Output of a DFT surrogate for possibly hypothetical materials (not simulated directly):

compound, symmetry, system, functional, remark, result
Co3PdN4, Pm, -, ML-r²SCAN, -, formation energy 0.2 eV per atom
ScTl2AgS5, Pna2_1, -, "ML-r²SCAN, quasi-harmonic to first order", -, average linear CTE at 300 K (r2SCAN) 14 ppm/°C
ZnGa2Te2Se2, P1, -, ML-r²SCAN+rVV10, -, K_0 41 GPa
Rb5Sc3Ge2S11, Pa-3, -, ML-r²SCAN+rVV10, -, predicted bandgap 2.4 eV
CsCl-type BaTe, -, "(110) slab, from the bulk band edges", ML-r²SCAN+rVV10, -, valence band maximum below the vacuum level 3.9 eV
Zn2Si3Ge6Te10Se4, P2_1, Si(Zn) defect, ML-HSE06, further charges may be stable, (+/0) CTL above the VBM 0.6 eV
Nb3V3Co3Si2Mo5, P1, -, ML-r²SCAN, -, formation energy -0.3 eV per atom
Ba6Mg3In2B2N10, P6_3/m, -, ML-DD-RSH-CAM with spin-orbit coupling, -, predicted bandgap 2.1 eV
amorphous Mn51Nb25La24 oxide, -, -, ML-r²SCAN+rVV10, a learned potential made the glass, ΔE_form -2.6 eV per atom
cubic ruthenium aluminide (100) contact to cubic boron arsenide (110), -, -, ML-r²SCAN+rVV10 with HSE06 band edges, this method failed a lab check, electron barrier height 1.4 eV
Sc4Pt2Al, R-3m, -, ML-r²SCAN, -, shear modulus 37 GPa
Hf3Fe6H2Rh, Cmmm, -, ML-r²SCAN, without LO-TO splitting, highest Γ-point phonon frequency 849 cm⁻¹
Pd3AgSb8, R-3, (10-11) slab, ML-r²SCAN, -, vacuum work function 4.6 eV
"junction between Sr0.5Ba0.5ZrO3 and PbTi0.75Hf0.25O3, (001) orientation, at the in-plane lattice constant of PrScO3", -, -, an ML model of a dielectric-dependent hybrid+SOC, this method failed a lab check, CBO (PbHf0.25Ti0.75O3 relative to Ba0.5Sr0.5ZrO3) -1.7 eV
F in hcp Co at 650 K, -, -, ML-r²SCAN, -, grain boundary segregation free energy -1.1 eV
BaCu6P4, P-6m2, -, ML-r²SCAN, -, plasma frequency 3.8 eV
a-Si0.56Ba0.27Ge0.11B0.06O1.7, -, -, ML-r²SCAN with HSE06's shift, a learned potential made the glass; this method failed a lab check, predicted Tauc gap 5.9 eV
Nb3Pb on 6H-SiC(0001), -, -, ML-r²SCAN with HSE06 band edges, this method failed a lab check, electron barrier height 0.7 eV
a-Si0.42Zr0.34Hf0.24O2, -, -, ML-r²SCAN+rVV10, a learned potential made the glass, volumetric mass density 4.9 g/cm³
BaZnS2, Pnma, -, ML-r²SCAN+rVV10, -, electron effective mass 0.5 m_e
R-3m PtCoO2(0001) on P21/c Ba3P14(011), -, -, ML-r²SCAN+rVV10 with HSE06 band edges, this method failed a lab check, electron barrier height 1.2 eV
ZnGaSe2, Pnnm, (102) slab, ML-r²SCAN, -, valence band maximum below the vacuum level 5.6 eV
"amorphous silicon lanthanum oxynitride (La/(Si+La) = 0.11, N/(N+O) = 0.55)", -, -, ML-r²SCAN+rVV10, a learned potential made the glass, ΔE_form -1.9 eV per atom
Sr on AlGaN2(0001), -, -, ML-r²SCAN, -, interfacial energy 0.6 J/m2
β-Al0.5In0.5GaO3/β-Ga2O3 on β-Al0.75Ga1.25O3(001), -, -, an ML model of a dielectric-dependent hybrid+SOC, this method failed a lab check, CBO (β-Ga2O3 relative to β-Al0.5In0.5GaO3) 0.1 eV
In2SbSe2, P-3m1, (0001) slab, ML-r²SCAN+rVV10, -, surface energy 0.1 J/m2
Na2CaH4, P31m, -, ML-r²SCAN, -, ε_inf 3.0
ScTa6Ag3H33F3, Ibam, -, ML-r²SCAN, -, formation energy -0.4 eV per atom
Sm2O3, Ia-3, -, ML-r²SCAN+U, -, shear modulus 58 GPa
Li2HgSnTe4, I-4, "(213) slab, from the bulk band edges", ML-HSE06, -, valence band maximum below the vacuum level 5.8 eV
Ba6Yb3Ag4Sb3P2, C2/m, -, ML-r²SCAN+rVV10, -, formation energy -0.9 eV per atom
ZnGe(BO3)2, R-3, -, ML-DD-r²SCANH with spin-orbit coupling, -, predicted bandgap 7.7 eV